Within ML-r²SCAN, Sc2Ba3In2 in R-3m is found to have a R at λ = 450 nm of 45.7 %.